## Ag2MgSiS4 [I-4]
ML-r2SCANh results
E_form: -0.83 eV per atom

## Zn2CaSiS4 [Pc]
ML-HSE06 results
E_form: -1.10 eV per atom

## CaTlZn [C2/m]
ML-r2SCAN results
E_form: -0.37 eV per atom

## LaMgPtAu [R3m]
ML-r2SCAN results
E_form: -0.93 eV per atom

## SrGaO(BO3) [Pbam]
ML-r2SCAN results
E_form: -2.66 eV per atom

## cubic SrCuO3
ML-r2SCAN results
E_form: -1.52 eV per atom

## NdIn3GaRhSe9 [Pmm2]
ML-r2SCAN results
E_form: -0.90 eV per atom

## TaSiP [P4/nmm]
ML-r2SCAN results
E_form: -0.64 eV per atom